Q: What does ML-hybrid DFT (HSE06) give for Zn2SnO4 in Cmmm, orthorhombic?
A: The predicted E_g is 2.3 eV.